Sr3Sc2O6 [I4/mmm], (001) surface, from the bulk band edges | ML-HSE06 | ionization energy 5.25 eV
AgAcO2 [I41/amd], (213) surface, from the bulk band edges | ML-HSE06 | ionization energy 4.69 eV
MoO2Cl2 (molybdenum dioxydichloride) [#9], (010)-oriented surface, from the bulk band edges | ML-r2SCAN | ionization energy 8.18 eV
ordered InAs0.75P0.25 [#121], (110)-oriented surface, from the bulk band edges | ML-HSE06 | ionization energy 5.33 eV